These notes report only estimates from a machine-learned model of what the named methods would give, not calculations or measurements. Some random noise has been added.

The bulk-to-interface segregation energy for one Ge atom in place of a host Si atom located at the Si(111)/NbPt2 (relaxed from COD 1523673) boundary (remark: an idealized interface), according to ML-r2SCAN, is about -0.3 eV.
Entry for a complex of the Al adatom and Se at a site normally held by Mo at nearest-neighbour separation in monolayer MoTe2: ML-HSE06 defect binding energy (pair and separate parts all uncharged, positive means bound) = about 1.9 eV.
In the case of the nearest-neighbour configuration of the S_i defect and interstitial Nb in cuprite Cu2O, the defect-pair binding energy (all species neutral, positive for attraction) from ML-HSE06 is 3.06 eV.
Evaluating the relaxed separation work for the interface between Au(111) and C40-type TaSi2(10-11) containing 5.4e14 Cl atoms per square centimetre (remark: not checked against measurements) with ML-r2SCAN gives 0.0 J/m².
The table lists the ML-HSE06 trapping energy (energy released when the neutral cluster binds one more neutral interstitial) for one Pd atom in an interstitial position added to the dopant-decorated vacancy GeV in Si as 4.3 eV.
For the binding energy (cost of moving the two defects far apart, all species neutral) for a pair of adjacent defects in InP comprising La at a site normally held by In and an empty In lattice site, the ML-HSE06 value is about 0.7 eV.
ML-HSE06 | Hf0.5Zr0.5O2 in hafnia's polar orthorhombic form, with Hf and Zr in alternate (001) planes containing an extra Au atom between lattice sites and Ga occupying one Hf site as nearest neighbours | neutral-pair binding energy (positive when the pair is more stable than its separate neutral parts) | about 2.72 eV
The ML-r2SCAN value of the work of separation after relaxation for the Sr(111)/ζ-Fe2N-type V2C(111) boundary decorated with Cl at an areal density of 9.0 nm^-2 (remark: not checked against measurements) is 0.5 J/m².
ML-r2SCAN relaxed adhesion energy (work per area to split the interface, minimized over which surface keeps the impurity) for TiN(001)/Al-ended 211 MAX-type Ti2AlC(0001) with an amount of O equivalent to 0.55 ML between film and substrate (remark: not checked against measurements): 0.4 J/m2.
ML-HSE06 | a complex of the Na-on-W substitution and interstitial W at nearest-neighbour separation in bulk 2H-WSe2 | neutral-state binding energy | 2.3 eV
With exchange and correlation described by ML-r2SCAN, the segregation energy (minimum dopant energy over interface sites minus its energy within the semiconductor) for the Cl interstitial placed at the amorphous Ga2O3-on-Si(001) interface (remark: an idealized interface; a learned potential made the glass) is -2.5 eV.
For substitutional Ga in the interfacial region of Ni3Sn4/Si(001) (remark: an idealized interface), ML-r2SCAN gives the minimum segregation energy (interface minus semiconductor interior, at the most favourable site) as -0.9 eV.
Property: defect binding energy (pair and separate parts all uncharged, positive means bound); system: Na on a host lattice site paired with a single Pd atom replacing Ge at nearest-neighbour distance in Ge; ML-HSE06 value: 1.3 eV.
For an empty Ge lattice site immediately neighbouring the In_Ge substitutional defect in GeO2 (P3121) (remark: all defects neutral), ML-HSE06 gives the pairwise binding energy as 3.90 eV.
According to ML-HSE06, the neutral-pair binding energy for a single Mn atom replacing Si and a vacant Zr site side by side in zircon, ZrSiO4 equals about 3.3 eV.
